Approximate values: calculated results with some random noise added.

With the approximate r²SCAN functional, the ε(+1/0) − E_v for a defect pair of a Zr substitutional on Al and an Y substitutional on Al (ZrAl–YAl) in corundum (Al2O3) works out to 4.5 eV.
Approximate PBE0 ε(+7/+5) − E_v for a defect pair of a F substitutional on O and a C substitutional on O (FO–CO) in cubic In2O3 (remark: C_O–F_O(+7) may not be converged; the host may rearrange around C_O–F_O(+5); C_O–F_O(+5) may not be converged): 1.32 eV.
Approximate PBE0 predicts the ε(+1/0) − E_v for a defect pair of a Ga substitutional on Al and a Ga substitutional on Al (GaAl–GaAl) in alpha-Al2O3 (#167) to be 0.73 eV.
[approximate HSE06] The ε(0/-2) − E_v for a defect pair of a Sn substitutional on Hf and a S substitutional on O (SnHf–SO) in m-HfO2 (remark: a level of S_O–Sn_Hf may be missing) is 4.47 eV.
As for a defect pair of a La substitutional on Hf and a C substitutional on O (LaHf–CO) in monoclinic HfO2 (remark: the host may rearrange around C_O–La_Hf(+5); C_O–La_Hf(+5) may not be converged), the ε(+5/+3) − E_v with approximate r²SCAN comes out at about 1.16 eV.
The approximate PBE0 functional places the ε(+2/0) − E_v for B on Mg's site next to B on Mg's site in MgO (Fm-3m) at 4.64 eV.
Evaluating the ε(0/-1) − E_v for Sc on Mg's site next to a vacancy of O in MgO (Fm-3m) (remark: at or just beyond a band edge in HSE06) with approximate HSE06 gives about 7.2 eV.
Density functional theory with approximate PBE0 puts the ε(+2/+1) − E_v for a defect pair of an O monovacancy and a Cu substitutional on Zn (VO–CuZn) in ZnO at 1.80 eV.
The ε(0/-1) − E_v obtained with approximate r²SCAN for a defect pair of a substitutional Sn dopant and a substitutional N dopant (SnC–NC) in C (#227) is about 2.89 eV.
Next is Al on Si's site next to Mg on Si's site in 4H-SiC (P63mc), where approximate r²SCAN puts the ε(-1/-2) − E_v at about 0.74 eV.
Checked the approximate r²SCAN ε(+2/0) − E_v for F on O's site next to Ge on La's site in hexagonal La2O3 (P-3m1) and got 2.65 eV.
This section concerns a defect pair of a Sb substitutional on Sn and a Nb substitutional on Sn (SbSn–NbSn) in rutile SnO2 (#136), whose ε(+2/+1) − E_v in approximate r²SCAN is about 2.17 eV.
The approximate PBE0 functional places the ε(+1/0) − E_v for C on O's site next to Ca on Hf's site in monoclinic HfO2 (P21/c) (remark: the host may rearrange around C_O–Ca_Hf(+1)) at about 3.7 eV.
